YPd$_{3}$ contact on β-Ga$_{2}$O$_{3}$(010) / ML-r²SCAN / interfacial energy 0.21 J m-2
ZrH contact on AlN(000$\bar{1}$) / ML-r²SCAN / interfacial energy 1.42 J m-2
HfCo contact on diamond(001) / ML-r²SCAN / interfacial energy 3.31 J m-2
CaGe contact on c-BN(110) / ML-r²SCAN / interfacial energy 2.90 J m-2
PdSn$_{3}$ contact on Ge(111) / ML-r²SCAN / interfacial energy 0.50 J m-2
Co contact on diamond(111) / ML-r²SCAN / interfacial energy 4.11 J m-2
Ti$_{2}$Ga$_{3}$ contact on SiGe(110) / ML-r²SCAN / interfacial energy 0.77 J m-2
TiRu contact on GaN(10$\bar{1}$0) / ML-r²SCAN / interfacial energy 1.36 J m-2
VRh$_{3}$ contact on ZnS(001) / ML-r²SCAN / interfacial energy 1.07 J m-2
Rh$_{2}$Si contact on GaSb(110) / ML-r²SCAN / interfacial energy 0.68 J m-2
Sn on InGaAs2(001) / ML-r²SCAN / interfacial energy 0.34 J m-2
NbRh contact on AlN(000$\bar{1}$) / ML-r²SCAN / interfacial energy 1.99 J m-2